These calculated values have been blurred a little, so none is exact.

With approximate r2SCAN meta-GGA, the energy change on moving the impurity from bulk germanium to the interface for Zn substituting for Ge at the interface between GaAs and the Ge(001) substrate (impurity sheet density 1.55×10¹⁴ cm⁻²) is -0.55 eV.
Method: approximate HSE06 + spin-orbit coupling; property: VBO (Si0.75Ge0.25 − Si0.90625Sn0.09375); structure: a Ge0.25Si0.75/Sn0.09375Si0.90625 heterostructure, coherently strained to (110)-oriented Si0.75Ge0.25; value: -0.06 eV.
For reference, the approximate r2SCAN meta-GGA trap level Et − Ev (−1/−2) for a Ga vacancy in wurtzite GaN (P63mc) is about 1.7 eV.
Going by approximate HSE06 hybrid DFT, the metastable trap depth Ec − Et (−1/−2) for a complex of a Be-for-In substitution and an In vacancy in zinc blende InP (remark: Be_In–v_In can rearrange into a lower defect) should be about 0.6 eV.
The approximate r²SCAN+rVV10 with HSE06 band edges prediction for the VBO (As2S3 − InP) of As2S3(010) (P21/c) deposited on InP(110) (F-43m) is -1.11 eV.
For reference, the approximate r²SCAN+rVV10 work of adhesion W_adh for rigid separation for the AuAl2(111)–single-layer h-BN interface is about 0.32 J m-2.
For the VBO (PdS2 − PtTeSe) of PtTeSe on PdS2 (remark: this method failed a lab check: barrier for holes), approximate r²SCAN+rVV10 with HSE06 band edges yields about -0.39 eV.
Question: For the Ta host with Se solute at T = 600 K, what is the intergranular segregation free energy in approximate r2SCAN meta-GGA? Answer: about -2.9 eV.
According to approximate r2SCAN meta-GGA, the lowest obtained energy ΔE_min at 4.41 Å defect spacing and charge -3, measured from the closest-pair configuration for a complex of a Sb-for-Ge substitution and a Ge vacancy in rutile GeO2 equals 0.7 eV.
Note on R-3c Ga2O3(01-12) on Pmc21 InGaN2(010) [wurtzite (10-10)]: interfacial work of separation with approximate r²SCAN+rVV10 is about 2.10 J m-2.
Turning to Al in place of Ga or In at the interface of In0.5Ga0.5P on GaAs(001) (1.56×10¹⁴ per cm²), the approximate r2SCAN meta-GGA change in band lineup (In0.5Ga0.5P minus GaAs) amounts to about 0.00 eV.
We consider Cl_i at the In0.25Ga0.75N/GaN(0001) heterointerface (impurity sheet density 2.85×10¹⁴ cm⁻²), for which the approximate HSE06 hybrid DFT energy of an interstitial at the interface relative to the main interface site is -0.01 eV.
The approximate HSE06 hybrid DFT prediction for the metastable trap depth Ec − Et (0/−1) of a complex of an Al-for-Sc substitution and a H interstitial in cubic Sc2O3 (remark: Al_Sc–H_i(-1) is lower with its parts further apart) is 3.55 eV.
With approximate r²SCAN+rVV10 with HSE06 band edges, the CBO (PtSe2 − Mo0.25W0.75S2) for PtSe2/W0.75Mo0.25S2 bilayer is about -0.11 eV.
This section concerns Mg on Sc's site next to Mg on Sc's site in cubic Sc2O3 (Ia-3), whose metastable trap depth Ec − Et (−1/−2) in approximate HSE06 hybrid DFT is 4.53 eV.
For the ΦBp of a Mo3Si(110) (Pm-3n)/P2O5(100) (Pnma) stack (remark: this method failed a lab check: a barrier's change between two metals on one substrate), approximate r²SCAN+rVV10 with HSE06 band edges yields about 4.5 eV.
